Estimated by a model fitted to DFT

When tetragonal TiAl3(101) with a hexagonal Mg(10-11) overlayer is calculated with ML-predicted r²SCAN+rVV10, the ideal work of separation is 2.1 J m⁻².
We ran ML-predicted r²SCAN+rVV10 on rhombohedral Bi2Te2S(0001) with a cubic V3Si(111) overlayer (remark: this method failed a lab check: work of separation) and found that its ideal work of separation is 2.34 J m⁻².
When Immm Ti3B4(001) on P-3m1 CaMg2Sb2(10-11) is calculated with ML-predicted r²SCAN+rVV10 (remark: this method failed a lab check: work of separation), the ideal work of separation is 1.31 J m⁻².
We ran ML-predicted r²SCAN+rVV10 on trigonal TiSe2(0001) with an α-Al(110) overlayer and found that its ideal work of separation is 0.87 J m⁻².
We ran ML-predicted r²SCAN+rVV10 on rhombohedral InSe(0001) with a hexagonal AlB2(0001) overlayer (remark: this method failed a lab check: work of separation) and found that its ideal work of separation is 0.35 J m⁻².
When triclinic Bi4O7(010) with a rhombohedral As(0001) overlayer is calculated with ML-predicted r²SCAN+rVV10 (remark: this method failed a lab check: work of separation), the ideal work of separation is 0.32 J m⁻².
We ran ML-predicted r²SCAN+rVV10 on orthorhombic Rb2P3(111) with a wurtz-kesterite Ag2ZnSiS4(010) overlayer and found that its ideal work of separation is 0.52 J m⁻².
We ran ML-predicted r²SCAN+rVV10 on F-43m BP(111)A on P63/mmc MoS2(0001) and found that its ideal work of separation is 1.06 J m⁻².
When P-6m2 WN(0001) on C2/c BiVO4(110) is calculated with ML-predicted r²SCAN+rVV10 (remark: this method failed a lab check: work of separation), the ideal work of separation is 2.31 J m⁻².
We ran ML-predicted r²SCAN+rVV10 on cubic NaF(100) with a hexagonal La10Si8O3(10-10) overlayer (remark: this method failed a lab check: work of separation) and found that its ideal work of separation is 0.56 J m⁻².
When Pm-3m RuAl(100) on Pnma CoB(001) is calculated with ML-predicted r²SCAN+rVV10, the ideal work of separation is 5.31 J m⁻².
We ran ML-predicted r²SCAN+rVV10 on tetragonal MgSiAs2(101) with a cubic BaZrO3(100) overlayer and found that its ideal work of separation is 1.02 J m⁻².